Estimates, from a fitted model

Columns: ML-estimated formation energy [eV per atom]; ML-estimated bulk modulus B [gigapascals]; ML-estimated shear modulus [GPa]; ML-estimated linear coefficient of thermal expansion [×10⁻⁶ K⁻¹]; ML-estimated point of fusion [K]
FeV3Sb3 is -0.22, 85, 49.3, 13.1, 1346
CoRb3As6 is -0.42, 23.4, 13.4, 24.5, 949
Ag2Zr4Cs12O15 is -2.24, 36.1, 14.1, 20.5, 1144
AlSbF6 is -3.03, 20.4, 21.1, 22.9, 725
Mg6Si3H6PbSe16 is -0.77, 31.2, 13.0, 12.1, 890
SnCs4HBrO7 is -1.44, 26.2, 11.2, 31.9, 868
InNa5O4 is -1.64, 55, 27.5, 21.6, 1329
Mn2Ca3Si3O13 is -2.96, 146, 81, 7.7, 1725
EuOF is -3.81, 132, 56, 12.2, 2060
HgN2O2F3 is -0.60, 15.3, 6.7, 32.3, 360
BaSb3 is -0.62, 30.7, 18.5, 14.9, 1081
NiFeV2 is -0.17, 184, 68, 12.3, 1552
hexagonal Ta0.92Ge0.08N0.927 (P-6m2) is -1.15, 328, 176, 6.0, 2677
Cr5As3 is -0.26, 110, 56, 16.2, 1441
CoS0.712Se0.178 is -0.48, 106, 57, 12.0, 1397
Ca3F3P is -3.20, 62, 42.7, 15.6, 1721
CsBrCl2 is -1.27, 9.0, 4.35, 48.9, 446
EuNi2 is -0.29, 99, 38.5, 14.1, 1372
Bi3AgSc5As3O20 is -2.34, 111, 43.7, 6.8, 1493
Cd5Ce is -0.24, 59, 25.5, 18.5, 1070
AuBaF5 is -2.47, 30.9, 12.3, 21.8, 804
Zr0.98Al0.02O2 is -3.81, 184, 92, 7.5, 2716
Cs2CuNi3W3O14 is -1.92, 69, 36.6, 11.6, 1538
Al5Pb3 is 0.07, 51, 19.1, 18.1, 627